README: all listed values are machine-learned estimates of what the stated method would give and should not be cited as calculations or measurements. Some random noise has been added.

For interstitial Ni next to interstitial Pd in diamond-cubic Ge (Fd-3m), the binding energy E_b for neutral defects (positive = bound) expected from ML-predicted DFT-HSE06 is 1.04 eV.
Q: What is the ML-predicted DFT-HSE06 interstitial trapping energy (energy before capture minus energy after, neutral charge states throughout) for an interstitial palladium atom held at a dopant-vacancy complex of composition InV in diamond cubic silicon? A: 3.26 eV.
Estimated binding energy (positive if they attract) (between neutral defects) for Hf on Si's site next to interstitial vanadium in zinc-blende SiGe (F-43m, an ordered alloy) (ML-predicted DFT-HSE06): 0.7 eV.
Question: For the Cr-Y pair (Cr_Ge–Y_Si) in zinc-blende SiGe (modeled as an ordered alloy), what is the binding energy for neutral defects (isolated defects minus complex) in ML-predicted DFT-HSE06? Answer: 2.19 eV.
Modelling the N-Ta pair (N<sub>i</sub>–Ta<sub>Si</sub>) in zinc-blende SiGe (atomically ordered alloy) with ML-predicted DFT-HSE06, one finds that the binding energy of the complex (neutral pair from neutral constituents, positive if bound) is 2.81 eV.
For a ruthenium-for-silicon substitution next to a zinc interstitial in zinc-blende Si0.5Ge0.5 (F-43m, No. 216, modeled as an ordered alloy), the binding energy (positive if they attract) (between neutral defects) expected from ML-predicted DFT-HSE06 is about 1.9 eV.
Note that the ML-predicted DFT-HSE06 pair binding energy (neutral pair from neutral constituents, positive if bound) for a zinc interstitial complexed with a sodium interstitial in diamond cubic Si is 1.4 eV.
Within the ML-predicted DFT-HSE06 approximation, the trap binding energy (last interstitial only, all species neutral, positive if trapped) for the complex formed when the palladium interstitial joins a single SbV defect in elemental silicon-I takes the value 3.5 eV.
Here the incremental interstitial binding energy for a single gold interstitial trapped by the vacancy-dopant cluster As2V in Ge (remark: all defects neutral) is given by ML-predicted DFT-HSE06 as 3.9 eV.
